# ML estimates for materials that may not exist (not first-principles results)

[an ML model of the study of adsorption in HSE06+D4 (starting from r2SCAN's structures)] ZrPtCu2 in Pmmn, (021) surface: adsorption energy of H by HSE06+D4 = -0.74 eV
[ML-r2SCAN] trigonal Ag₅Al₂O₄ in P3̄m1, trigonal, one aluminum and one silver atom with their lattice sites swapped, charge: 0: energy to exchange two nearby atoms = 3.98 eV
[ML-r2SCAN] tetragonal Ba₃MgB₅O₁₀(PO₄) in P4̄2₁m, tetragonal (remark: without LO-TO splitting): highest zone-center phonon = 1407 cm-1
[ML-r2SCAN] orthorhombic PdF₄ in Fdd2, orthorhombic, at 300 kelvin: isotopically pure lattice thermal conductivity = 3.7 W/(m K)